InAl2N3 (#36), vacant aluminum site; ML-r2SCAN with HSE06 band edges (remark: further charges may be stable); acceptor ionization energy (0/-) 1.9 eV
Sc2(SeO3)2(SeO4) (P21/c), Br on O's site; ML-HSE06 hybrid DFT (remark: further charges may be stable); acceptor ionization energy (0/-) 3.5 eV
tin monocarbide (#160), vacant carbon site; ML-DD-RSH-CAM (remark: further charges may be stable); acceptor ionization energy (0/-) 1.3 eV
CuZn2AlS4 (#121), nitrogen atom occupying a sulfur lattice site; ML-HSE06 hybrid DFT (remark: further charges may be stable); acceptor ionization energy (0/-) 0.8 eV
Ba2B4O13 (#14), fluorine atom occupying an oxygen lattice site; ML-HSE06 hybrid DFT (remark: further charges may be stable); acceptor ionization energy (0/-) 1.9 eV
Pr5Si2O8(SeO3)3F (#2), nitrogen atom occupying an oxygen lattice site; ML-r2SCAN with HSE06 band edges (remark: further charges may be stable; 4f levels left out); acceptor ionization energy (0/-) 2.0 eV
PtP2O6 (#53), tellurium atom occupying an oxygen lattice site; ML-HSE06 hybrid DFT (remark: further charges may be stable); acceptor ionization energy (0/-) 3.3 eV
RuPSe (#14), hydrogen interstitial; ML-DD-RSH-CAM (remark: further charges may be stable); acceptor ionization energy (0/-) 0.7 eV
Ge(TeO3)2 (#14), sulfur atom occupying an oxygen lattice site; ML-HSE06 hybrid DFT (remark: further charges may be stable); acceptor ionization energy (0/-) 4.6 eV
Ca6Sb2AsP (#14), lithium atom occupying a calcium lattice site; ML-r2SCAN+rVV10 with HSE06 band edges (remark: further charges may be stable); acceptor ionization energy (0/-) 0.3 eV
germanium(IV) oxide (#60), nitrogen atom occupying an oxygen lattice site; ML-r2SCAN with HSE06 band edges (remark: further charges may be stable); acceptor ionization energy (0/-) 2.9 eV
SmHfF7 (#4), native fluorine interstitial; ML-HSE06 hybrid DFT (remark: further charges may be stable; 4f levels left out); acceptor ionization energy (0/-) 2.1 eV
CuLiO2 (#166), nickel atom occupying a copper lattice site; ML-r2SCAN with HSE06 band edges (remark: further charges may be stable); acceptor ionization energy (0/-) 1.8 eV
barium magnesium tantalum oxide (#164), molybdenum atom occupying a tantalum lattice site; ML-HSE06 hybrid DFT (remark: further charges may be stable); acceptor ionization energy (0/-) 3.8 eV
C6H4N4O3Zn (#14), chlorine atom occupying an oxygen lattice site; ML-DD-RSH-CAM (remark: further charges may be stable); acceptor ionization energy (0/-) 2.9 eV
BaSi2O5 (Pnma), B on O's site; ML-HSE06 hybrid DFT (remark: further charges may be stable); acceptor ionization energy (0/-) 3.8 eV
Ca2InPN4 (Pmn21), interstitial N; ML-HSE06 hybrid DFT (remark: further charges may be stable); acceptor ionization energy (0/-) 1.6 eV
boron thiophosphate (#23), beryllium atom occupying a boron lattice site; ML-HSE06 hybrid DFT (remark: further charges may be stable); acceptor ionization energy (0/-) 0.6 eV
GaSe2 (P1), N on Se's site; ML-r2SCAN+rVV10 with HSE06 band edges (remark: further charges may be stable); acceptor ionization energy (0/-) 0.5 eV
thorium nitride bromide (#129), native thorium interstitial; ML-r2SCAN+rVV10 with HSE06 band edges (remark: further charges may be stable); acceptor ionization energy (0/-) 3.0 eV
ordered Ba0.25Sr0.75F2 (#221), potassium atom occupying a barium lattice site; ML-HSE06 hybrid DFT (remark: further charges may be stable); acceptor ionization energy (0/-) 1.1 eV
chalcopyrite-type zinc tin antimonide, nitrogen atom occupying an antimony lattice site; ML-HSE06 hybrid DFT (remark: further charges may be stable); acceptor ionization energy (0/-) 0.5 eV
stannic sulfide (#164), nitrogen atom occupying a sulfur lattice site; ML-HSE06 hybrid DFT (remark: further charges may be stable); acceptor ionization energy (0/-) 1.3 eV
LaMgInGeO6 (#4), vacant germanium site; ML-r2SCAN with HSE06 band edges (remark: further charges may be stable); acceptor ionization energy (0/-) 1.8 eV